ML-r2SCAN+rVV10 predicts that ZrO2(110) (polar orthorhombic hafnia structure) with a CuAu(101) overlayer (remark: this method failed a lab check) has a work of separation of 1.18 J/m².
ML-r2SCAN gives TiFe2GeN [I4/mcm] an estimated band gap of 0.00 eV.
ML-r2SCAN+U gives Sr18HfVFe6Ru3O37 [C2/m] a plasma frequency of 0.63 eV.
ML-r2SCAN predicts that LaSc3O6 [Ia-3] has an energy of formation of -3.72 eV per atom.
ML-r2SCAN predicts that amorphous S41Mg38Sr21 oxynitride with 5% N (remark: a learned potential made the glass) has a formation energy of -2.67 eV/atom.
ML-r2SCAN+rVV10 predicts that amorphous W95Ti3B2 oxynitride with 42% N (remark: a learned potential made the glass) has a formation energy of -1.54 eV/atom.
ML-r2SCAN+rVV10 gives Mo2C(101) (ζ-Fe2N structure) with a CuZn(110) overlayer (remark: this method failed a lab check) a work of separation of 3.09 J/m².
ML-r2SCAN+rVV10 predicts that amorphous Si42La35Sr17Ti6 oxide (remark: a learned potential made the glass) has a Young's modulus of 72 GPa.
ML-r2SCAN+U gives the Hf2GeO6(0001) surface [P-31c] (from the bulk band edges) an ionization potential of 8.09 eV.
ML-r2SCAN+rVV10 predicts that RbSc(SO4)2 [P-1] has an estimated band gap of 5.06 eV.
ML-r2SCAN+rVV10 predicts that melt-quenched amorphous 66.3SiO2·16.3Ta2O5·17.4TiO2 (remark: a learned potential made the glass) has a density of 3.95 g/cm³.
ML-r2SCAN+rVV10 gives the InGaTe3 homobilayer (remark: this method failed a lab check) a work of separation of 0.250 J/m².